Estimates, from a fitted model

# ML-estimated mean atomic volume [Å³]; ML-estimated enthalpy of formation ΔH_f [eV/atom]
B$_{6}$H$_{6}$PtN$_{2}$Cl$_{2}$ | 11.79 -0.50
monoclinic Ag$_{2}$H$_{3}$C$_{6}$SBrO$_{4}$ [P2$_{1}$/c, no. 14] | 13.31 -0.36
Ag$_{5}$CsS$_{3}$ | 23.0 -0.39
hexagonal Er$_{2}$Pt$_{7}$ [P6$_{3}$/mmc, no. 194] | 16.71 -0.89
Ce$_{11}$Cu$_{3}$C$_{18}$ | 15.71 -0.38
Rb$_{2}$Fe$_{3}$P$_{4}$H$_{4}$O$_{16}$ | 12.13 -2.07
V$_{2}$NiH$_{16}$C$_{14}$Se$_{4}$O$_{2}$ | 12.08 -0.13
Gd$_{3}$Pt | 27.6 -0.72
Cr3Te2I2 | 27.3 -0.46
tetragonal K$_{2}$NiS$_{2}$ [I4/mmm, no. 139] | 26.2 -1.01
MnSnOs2 | 15.18 0.03
monoclinic K$_{2}$In$_{1.8}$Ga$_{1.2}$AgSe$_{6}$ [C2/c, no. 15] | 28.9 -0.87
Na3EuN6O18 [No. 14] | 13.03 -0.95
GdAsPd | 19.91 -1.24
SmBa$_{2}$IrO$_{6}$ | 15.03 -2.61
tetragonal Gd$_{2}$ScO$_{2}$ [I4/mmm, no. 139] | 17.37 -2.58